Rough figures, taken from calculations and perturbed at random

crystal  case  theory  ε(+3/+1) referenced to the valence band edge [eV]
monoclinic HfO2  nearest-neighbor pair of N on the O site and an In atom occupying a Hf site  approximate HSE06  1.97